Rough figures, taken from calculations and perturbed at random.

For P substituting for Si in plane 2 (site 1, 4 Si neighbors) at the a-Ni0.50Si0.50/Si interface, sample 3, the electron Schottky barrier shift Δφ_Bn at the approximate r2SCAN (Ansatz, unrelaxed, k points: 4) level of theory is -0.63 eV.
With the approximate r2SCAN (VASP, unrelaxed, k points: 4) functional, the electron Schottky barrier shift Δφ_Bn for As for Si in plane 3 (site 4, with 4 Si as neighbours) at a contact of amorphous Ti0.50Si0.50 on Si, sample 14 works out to about -0.07 eV.
Modelling P substituting for Si on the film side of the interface between Si and amorphous Ti0.50Si0.50 (sample 8, site 13, coordinated by 6 Ti and 1 Si) with approximate r2SCAN (Ansatz, unrelaxed, k points: 4), one finds that the electron Schottky barrier shift Δφ_Bn is about -0.1 eV.
At the approximate HSE06 + spin-orbit coupling level, the electron Schottky barrier shift Δφ_Bn for S in a void of the film (site 3, with 1 Ti and 4 Si as neighbours) at a contact of amorphous Ti0.50Si0.50 on Si, sample 6 is 0.08 eV.
The approximate HSE06 + spin-orbit coupling electron Schottky barrier shift Δφ_Bn for the C-for-Ge substitution at plane 2, site 5 (3 Ge + 1 Si coordination) in wide sample 9 of the a-Ti0.50(Si,Ge)0.50-on-Si0.5Ge0.5 contact is about 0.12 eV.
Turning to Sb substituting for Ge in plane 4 (site 1, 4 Ge neighbors) at the a-Ti0.50Ge0.50/Ge interface, sample 1, the approximate HSE06 + spin-orbit coupling electron Schottky barrier shift Δφ_Bn amounts to about -0.8 eV.
